Estimates, from a fitted model

One useful number: Sc0.98La0.02AsO4 has an ML-estimated band gap of 5.5 eV.
The ML-estimated formation enthalpy exhibited by AlAu is -0.38 eV/atom.
Worth remembering: CaIF has an ML-estimated elastic constant c33 of 27.2 GPa.
# ML-estimated band gap of Pnma Y0.0768La0.8832FeO3: 2.28 eV
Ca3Lu6N2O15 (ML-estimated volume per atom: 12.73 Å³)
Ni2Ir2O7 | ML-estimated incompressibility | 230 GPa
entry: YAlGeV4S11 | ML-estimated thermal conductivity k | 0.015 W/(cm K)
For AgTa0.49Nb0.51O3, the room-temperature ML-estimated static dielectric constant ε(0) is 314.
The room-temperature ML-estimated characteristic Debye temperature of Fe0.64Co0.36Sb2S4 (space group Pnma) comes to 240 K.
Inset: NdSmO3; ML-estimated ΔH_f = -3.85 eV/atom.
Properties of Cs2DyCu3S4
ML-estimated band gap E_g: 2.90 electron-volts
Correction: the ML-estimated Debye temperature of Ti2.2Ni2Sn0.8 is 424 kelvin.
The ML-estimated Debye temperature characteristic of Ba4Cu6AgSb6As is 310 K.
Similarly, the ML-estimated elastic constant C12 of Cu0.81Ru0.19 is 147 GPa.
Properties of Ba2SrSi2O7 (P-42_1m)
ML-estimated bulk modulus: 88 GPa
Typical value at room temperature, ML-estimated enthalpy of formation of Mg4Ir: -0.22 eV atom⁻¹